These calculated values have been blurred a little, so none is exact

With approximate HSE06, we obtain for Si on the Al sublattice and one Si atom in place of a host Al atom side by side in rhombohedral LaAlO3 an association energy for Si_Al(+1) + Si_Al(+1) → Si_Al–Si_Al(+2) of -0.3 eV.

Calculations on N on Te's site next to a vacancy of Te in zinc-blende ZnTe with approximate HSE06 (remark: N_Te–v_Te can rearrange into a lower defect; v_Te can rearrange into a lower defect) yield a binding energy (positive if they attract) (Fermi level at mid-gap) of 1.16 eV.

Calculations on B on C's site next to a vacancy of Si in 4H-SiC with approximate HSE06 (remark: B_C–v_Si(0) can rearrange into a lower defect; B_C–v_Si can rearrange into a lower defect) yield a position of the +3/0 level above the VBM of 0.12 eV.

With approximate HSE06, we obtain for the nearest-neighbour pair of Al occupying one Zr site and substitutional Y on the Zr site in HfZrO4 (Pc) (an ordered alloy) a binding energy for Al_Zr(0) + Y_Zr(0) → Al_Zr–Y_Zr(0) of 0.97 eV.

Calculations on Re migration by the vacancy mechanism in TaN (P-6m2) (WC-type, on Ta's site, paired with a vacancy of Ta) with approximate r2SCAN yield an energy barrier for diffusion (excluding formation) (within the (0 0 1) plane) of 4.11 eV.

Calculations on Sc on Hf's site next to Ti on Hf's site in monoclinic HfO2 with approximate HSE06 yield a fixed-charge binding energy for Sc_Hf(0) + Ti_Hf(0) → Sc_Hf–Ti_Hf(0) of 0.26 eV.

Calculations on a complex of Al on the Si site and interstitial O in beta-Si3N4 with approximate HSE06 yield a binding energy of the complex formed via Al_Si(0) + O_i(0) → Al_Si–O_i(0) of 0.83 eV.

With approximate r2SCAN, we obtain for Ag_Co bound to a nearest-neighbour Co vacancy in Co (P63/mmc) (hcp) a migration barrier (within the (0 0 1) plane) of 0.93 eV.